Estimated by a model fitted to DFT

## TiSi2(111) [Fddd]/Bi(01-12) interface
estimated r2SCAN+rVV10 results
work of separation per unit area: 0.92 J m⁻²

## Ag(100)/HfIr3(111) interface
estimated r2SCAN+rVV10 results
work of separation per unit area: 3.04 J m⁻²

## Pd3Sn(110)/NiGe(001) interface
estimated r2SCAN+rVV10 results
work of separation per unit area: 3.22 J m⁻²

## PtGe2(010)/LaZn(110) interface
estimated r2SCAN+rVV10 results
work of separation per unit area: 2.41 J m⁻²

## Ir(001) on N-ended Ta2N(0001) (ε-Fe2N structure)
estimated r2SCAN+rVV10 results
remark: this method has passed no lab check, and failed one on pairs that react
interface separation energy: 3.43 J m⁻²

## Pm-3m TiRu(110) on F-43m CdSe(110)
estimated r2SCAN+rVV10 results
remark: this method failed a lab check: work of separation
work of separation per unit area: 2.09 J m⁻²

## CrB(010)/ScAlCO(10-11) interface
estimated r2SCAN+rVV10 results
remark: this method failed a lab check: work of separation
work of separation per unit area: 2.76 J m⁻²

## ZrSi(001)/NaYS2(0001) interface
estimated r2SCAN+rVV10 results
remark: this method failed a lab check: work of separation
work of separation per unit area: 0.46 J m⁻²

## R-3c Al2O3(0001) on Pn-3m SiC2N4(111)
estimated r2SCAN+rVV10 results
work of separation per unit area: 1.56 J m⁻²

## Co2MnAl(100)/Bi2Al4O9(001) interface
estimated r2SCAN+rVV10 results
remark: this method failed a lab check: work of separation
work of separation per unit area: 1.49 J m⁻²

## Fe3Al2Si4(021)/Pd(111) interface
estimated r2SCAN+rVV10 results
work of separation per unit area: 4.51 J m⁻²

## R3m NiS(10-11) on I4/mmm Bi2O2Se(103)
estimated r2SCAN+rVV10 results
remark: this method failed a lab check: work of separation
work of separation per unit area: 0.67 J m⁻²